Estimated by a model fitted to DFT

- zinc telluride (110) on barium hydride chloride (001): ML-r²SCAN+rVV10 ideal work of separation (W_sep) 0.2 J/m^2
- terbium (10-10) on LaCu₂ (0001): ML-r²SCAN+rVV10 ideal work of separation (W_sep) 2.9 J/m^2
- YGa₂ (11-20) on zinc metagermanate (0001): ML-r²SCAN+rVV10 (remark: this method failed a lab check: work of separation) ideal work of separation (W_sep) 1.5 J/m^2
- Cu₃Au (100) on hafnium oxide (010) [Pbca]: ML-r²SCAN+rVV10 (remark: this method failed a lab check: work of separation) ideal work of separation (W_sep) 1.6 J/m^2
- Fm-3m Ag(100) on Pm-3m YbHg(110): ML-r²SCAN+rVV10 ideal work of separation (W_sep) 2 J/m^2
- Pnma Sr3SiO(100) on P42/mnm MgTa2O6(101): ML-r²SCAN+rVV10 ideal work of separation (W_sep) 1 J/m^2
- zirconium carbide (100) on magnesium antimonate (100): ML-r²SCAN+rVV10 (remark: this method failed a lab check: work of separation) ideal work of separation (W_sep) 1.9 J/m^2
- aluminum phosphide (100) on distrontium silicide (001): ML-r²SCAN+rVV10 ideal work of separation (W_sep) 1.6 J/m^2
- YGe₃ (010) on cesium azide (100): ML-r²SCAN+rVV10 (remark: this method failed a lab check: work of separation) ideal work of separation (W_sep) 1 J/m^2
- Bi₃Se₄ (0001) on trititanium aluminide (10-10): ML-r²SCAN+rVV10 ideal work of separation (W_sep) 2.9 J/m^2
- TiAl(101) on C(001) (diamond structure): ML-r²SCAN+rVV10 (remark: this method failed its lab check) separation work 3.9 J/m^2
- titanium carbide (100) on zirconium trisulfide (001): ML-r²SCAN+rVV10 (remark: this method failed a lab check: work of separation) ideal work of separation (W_sep) 0.4 J/m^2
- I4/mcm Cr5B3(001) on Fm-3m Cs2PbCl6(100): ML-r²SCAN+rVV10 (remark: this method failed a lab check: work of separation) ideal work of separation (W_sep) 0.8 J/m^2
- LaZn (110) on titanium cobalt antimonide (110): ML-r²SCAN+rVV10 (remark: this method failed a lab check: work of separation) ideal work of separation (W_sep) 2.4 J/m^2
- I4/mmm ZrAl3(001) on Pa-3 ZnSe2(100): ML-r²SCAN+rVV10 (remark: this method failed a lab check: work of separation) ideal work of separation (W_sep) 2 J/m^2
- Pm-3m Ti3AlN(100) on Pnnm CaCl2(100): ML-r²SCAN+rVV10 (remark: this method failed a lab check: work of separation) ideal work of separation (W_sep) 0.6 J/m^2